Machine-learning estimates, not calculations

At the surrogate r²SCAN+rVV10 level, a film of hexagonal titanium diboride (10-11) on C40 niobium digermanide (0001) shows a work of interfacial separation of 3.49 J m⁻². According to surrogate r²SCAN+rVV10, beryllium(0001) deposited on iridium monosilicide (011) (MnP type) (remark: this method has passed no lab check, and failed one on pairs that react) has a work of separation (WoS) of 2.86 J m⁻². According to surrogate r²SCAN+rVV10, a film of cubic cadmium telluride (111)B on trigonal strontium metaantimonate (11-20) has a work of interfacial separation of 0.56 J m⁻². At the surrogate r²SCAN+rVV10 level, a film of fcc silver(110) on orthorhombic Zr2Se(110) shows a work of interfacial separation of 2.22 J m⁻². At the surrogate r²SCAN+rVV10 level, a film of scheelite-type CaZnF4(001) on cubic Cu3VS4(100) shows a work of interfacial separation of 0.66 J m⁻². At the surrogate r²SCAN+rVV10 level, a film of cubic LaMg(110) on tetragonal copper indium diselenide (110) (remark: this method failed a lab check: work of separation) shows a work of interfacial separation of 1.96 J m⁻². At the surrogate r²SCAN+rVV10 level, P63/mmc Ru(10-10) on R32 Ni3S2(10-11) shows a work of interfacial separation of 3.19 J m⁻². According to surrogate r²SCAN+rVV10, a film of B27-TiB(001) on tetragonal iron platinum (001) has a work of interfacial separation of 5.12 J m⁻². According to surrogate r²SCAN+rVV10, a film of paraelectric barium aluminate (0001) on rhombohedral indium monoselenide (0001) has a work of interfacial separation of 0.36 J m⁻². At the surrogate r²SCAN+rVV10 level, Im-3m Ta(100) on P21/c HfO2(111) (remark: this method failed a lab check: work of separation) shows a work of interfacial separation of 2 J m⁻². At the surrogate r²SCAN+rVV10 level, a film of orthorhombic Ag3Sn(021) on orthorhombic Pd2B(010) shows a work of interfacial separation of 2.56 J m⁻². At the surrogate r²SCAN+rVV10 level, Fm-3m TaC(100) on P-31m CdAs2O6(10-10) (remark: this method failed a lab check: work of separation) shows a work of interfacial separation of 2.71 J m⁻². At the surrogate r²SCAN+rVV10 level, a film of orthorhombic YGe(111) on orthorhombic dimolybdenum carbide (101) shows a work of interfacial separation of 3.22 J m⁻². At the surrogate r²SCAN+rVV10 level, a film of hexagonal molybdenum disulfide (0001) on indium monoselenide (0001) [P-6m2] shows a work of interfacial separation of 0.27 J m⁻². At the surrogate r²SCAN+rVV10 level, a film of body-centered tetragonal indium(110) on tetragonal niobium phosphide (103) shows a work of interfacial separation of 1.52 J m⁻². According to surrogate r²SCAN+rVV10, a film of orthorhombic Pb2OClF(010) on cubic platinum diphosphide (100) has a work of interfacial separation of 0.73 J m⁻².